compound, symmetry, system, functional, result
trigonal trizinc diarsenide, P-3m1, temperature: 300, ML-r2SCAN meta-GGA, "average lattice thermal conductivity κL at 300 K without isotope scattering (Boltzmann transport equation, r2SCAN) 1.3 W/mK"
tetragonal AlCd₂GaTe₄, I-4, temperature: 300, ML-r2SCAN+rVV10, "average lattice thermal conductivity κL at 300 K without isotope scattering (Boltzmann transport equation, r2SCAN) 3 W/mK"
tetragonal Ag₂CaSiTe₄, I-42m, temperature: 300, ML-r2SCAN+rVV10, "average lattice thermal conductivity κL at 300 K without isotope scattering (Boltzmann transport equation, r2SCAN) 0.4 W/mK"
orthorhombic gold sesquioxide, Fdd2, at 300 K, ML-r2SCAN meta-GGA, isotopically pure κph 38 W/mK
C12H10CoN8, P-1, -, ML-r2SCAN meta-GGA, "average lattice thermal conductivity κL at 300 K without isotope scattering (Boltzmann transport equation, r2SCAN) 1.6 W/mK"
Mg2TeO4, I-42d, at 300 K, ML-r2SCAN meta-GGA, isotopically pure κph 4 W/mK
tetragonal AlHg₂BO₄, I-4, -, ML-r2SCAN meta-GGA, "average lattice thermal conductivity κL at 300 K without isotope scattering (Boltzmann transport equation, r2SCAN) 2.4 W/mK"
C7H5Cl6OSb, P21, -, ML-r2SCAN meta-GGA, "average lattice thermal conductivity κL at 300 K without isotope scattering (Boltzmann transport equation, r2SCAN) 0.6 W/mK"
DyLu3Al12C12, P63/mmc, temperature: 300, ML-r2SCAN meta-GGA, "average lattice thermal conductivity κL at 300 K without isotope scattering (Boltzmann transport equation, r2SCAN) 8 W/mK"
triclinic Sr₂BaSi₃S₉, P-1, at 300 K, ML-r2SCAN meta-GGA, isotopically pure κph 0.8 W/mK
Si5O6, P-4m2, at 300 K, ML-r2SCAN+U, isotopically pure κph 17 W/mK
KAlBAsS5, P1, at 300 K, ML-r2SCAN meta-GGA, isotopically pure κph 0.8 W/mK